Neural-network predictions for known or invented materials (not first-principles results).

We ran ML-r2SCAN on NbCrN on AlN(000-1) and found that its interface energy per unit area is 0.89 J/m2.
We ran ML-r2SCAN on melt-quenched amorphous Si0.7Al0.17La0.13O1.85 (remark: a learned potential made the glass) and found that its total dielectric constant (electronic + ionic) is 6.53.
We ran ML-r2SCAN on Cs2RbAs3H4O11 (R3, No. 146) and found that its incompressibility is 21.1 GPa.
We ran ML-r2SCAN+rVV10 on the Ir(111)/wolframite-type InTaO4(010) interface (remark: this method failed a lab check) and found that its ideal work of separation (W_sep) is 1.54 J/m2.
We ran ML-HSE06 on C3H6F8Na2O4 (P-1, No. 2) and found that its predicted electronic band gap is 8.07 eV.
When Re3Be/a-HfO2 is calculated with ML-r2SCAN (remark: a learned potential made the glass; this method failed a lab check), the effective work function is 3.96 eV.
We ran ML-r2SCAN+U on CaMgCdNiO4 (C2) (at 300 K) and found that its isotopically pure κph is 7.4 W m-1 K-1.
When Li2GaAlTe4 (I-4, No. 82) is calculated with ML-r2SCAN+rVV10, the formation energy per atom is -0.76 eV per atom.
We ran ML-r2SCAN on tungsten containing dissolved beryllium at 600 kelvin and found that its grain boundary segregation free energy is -1.86 eV.
When O vacancy in K3VO3Te (P21/c) is calculated with ML-DD-RSH-CAM (remark: further charges may be stable), the (1+/0) CTL above the VBM is 2.10 eV.
We ran ML-r2SCAN+rVV10 on a neutral missing O atom (V(O)) in C10H8CdClN3O2 (P-1, No. 2) (O-rich limit) and found that its E_form is 2.86 eV.
We ran ML-r2SCAN+rVV10 on Ag2TcF8 (I4, No. 79) and found that its incompressibility is 37.7 GPa.